These calculated values have been blurred a little, so none is exact

| formula | symmetry | case | theory | (-4/-2) charge transition level above the VBM [eV] |
|---|---|---|---|---|
| orthorhombic HfO2 | Pca21, #29 | Mg_Hf-Va_O associate | approximate HSE | 5.8 |